Machine-learning estimates, not calculations

hexagonal LaGa$_{2}$(10$\bar{1}$2) on a rhombohedral KErTe$_{2}$(10$\bar{1}$1) substrate by surrogate r2SCAN+rVV10 (remark: this method failed a lab check: work of separation) => work of separation 1.01 J/m^2
TaN(10$\bar{1}$0) (P$\bar{6}$m2) on a cubic AgCl(100) substrate by surrogate r2SCAN+rVV10 (remark: this method failed a lab check: work of separation) => work of separation 0.67 J/m^2
cubic Ir$_{2}$P(110) on a rhombohedral CaSnO$_{3}$(0001) substrate by surrogate r2SCAN+rVV10 (remark: this method failed a lab check: work of separation) => work of separation 0.56 J/m^2
Ag(111) on top of Pd$_{2}$Si(0001) (Fe2P structure) by surrogate r2SCAN+rVV10 (remark: this method has passed no lab check, and failed one on pairs that react) => work of separation 2.29 J/m^2
cubic Na(100) on a hexagonal YSi$_{2}$(10$\bar{1}$1) substrate by surrogate r2SCAN+rVV10 => work of separation 0.8 J/m^2
tetragonal MgGeP$_{2}$(101) on a tetragonal AgGaSe$_{2}$(101) substrate by surrogate r2SCAN+rVV10 => work of separation 1.13 J/m^2
P6/mmm TiB2(0001) on Cmcm NiB(111) by surrogate r2SCAN+rVV10 => work of separation 5.43 J/m^2
Sc(0001) on top of Ta-terminated TaN(0001) (tungsten carbide structure) by surrogate r2SCAN+rVV10 (remark: this method has passed no lab check, and failed one on pairs that react) => work of separation 4.17 J/m^2
hexagonal La(0001) on a hexagonal AuSn(10$\bar{1}$1) substrate by surrogate r2SCAN+rVV10 => work of separation 2.83 J/m^2
Fm-3m LaMg3(110) on P21/c SrNb2O6(010) by surrogate r2SCAN+rVV10 (remark: this method failed a lab check: work of separation) => work of separation 1.5 J/m^2
Os(0001) on top of HfSi(111) (FeB structure) by surrogate r2SCAN+rVV10 (remark: this method has passed no lab check, and failed one on pairs that react) => work of separation 4.16 J/m^2
tetragonal TiH$_{2}$(112) on a cubic LaMg$_{3}$(110) substrate by surrogate r2SCAN+rVV10 => work of separation 2.15 J/m^2
hexagonal LaZn$_{5}$(0001) on a cubic ZrRu(111) substrate by surrogate r2SCAN+rVV10 => work of separation 3.73 J/m^2
orthorhombic CaAg(010) on a tetragonal ZnF$_{2}$(100) substrate by surrogate r2SCAN+rVV10 (remark: this method failed a lab check: work of separation) => work of separation 1.55 J/m^2
Nb(110) on top of Al$_{2}$SiO$_{5}$(101) (andalusite structure) by surrogate r2SCAN+rVV10 (remark: this method failed a lab check: a work of adhesion's change between two substrates) => work of separation 1.59 J/m^2
hexagonal TaS$_{2}$(0001) on a rhombohedral NiS(10$\bar{1}$1) substrate by surrogate r2SCAN+rVV10 => work of separation 0.5 J/m^2